# Estimates from a network trained on simulations for materials that may not exist (not simulated directly)

amorphous As–Se–S (38 at.% As, 40 at.% Se and 22 at.% S) by ML-r²SCAN+D3 (remark: a learned potential made the glass) -> predicted gap without tail states 1.79 eV
hexagonal ThAsCl (space group No. 187), temperature: 300 by ML-r²SCAN -> mean lattice thermal conductivity with one isotope of each element at 300 K by the Boltzmann equation in r2SCAN 6.7 W/(m K)
triclinic FeMnB2O6 (space group No. 2) by ML-r²SCAN+U and HSE06 -> static dielectric constant 11.7
trigonal TiS2(0001) with a tetragonal Ti2N(110) overlayer by ML-r²SCAN+rVV10 with HSE06 band edges (remark: this method failed a lab check) -> electron barrier 0.19 eV
amorphous Ge–Si–Se (20 at.% Ge, 25 at.% Si and 55 at.% Se) by ML-r²SCAN+rVV10 (remark: a learned potential made the glass) -> formation energy -0.24 eV/atom
tetragonal Fe17Zn6AgO32 (space group No. 111), neutral O monovacancy (VO), O-rich by ML-r²SCAN -> formation energy 3.25 eV
trigonal Ba3CdO4 (space group No. 156) by ML-r²SCAN -> hole mass 3.00 m_e
cubic Cu3TaS4(110) covered by cubic InP(111)A by ML-r²SCAN+rVV10 with HSE06 band edges -> valence offset (film less substrate) 0.66 eV
La4O4Te3 (space group Amm2) by ML-r²SCAN -> static dielectric constant 28.2
Ni2PdO4 (space group Cmmm) by ML-r²SCAN+U and HSE06 -> electronic permittivity 5.54
amorphous Ta0.55Al0.22Zn0.13Zr0.1Ox by ML-r²SCAN+rVV10 (remark: a learned potential made the glass) -> density 6.64 g/cm³
Ca3Ni3S2O12 (space group Ia-3d), O vacancy by ML-HSE (remark: further charges may be stable) -> transition level above valence band (+1/0) 1.93 eV
orthorhombic Pd2CuGa4MgO12 (space group No. 53) by ML-r²SCAN+U+rVV10 -> formation energy -1.65 eV per atom
triclinic TaHf9TlO21 (space group No. 2) by ML-r²SCAN -> predicted band gap 3.26 eV
cubic HfAs(551) surface (space group No. 225) by ML-r²SCAN+rVV10 -> surface energy 1.21 J/m²
amorphous Ba73Cu20Ge7 oxide by ML-r²SCAN+rVV10 (remark: a learned potential made the glass) -> Young's modulus 41.9 GPa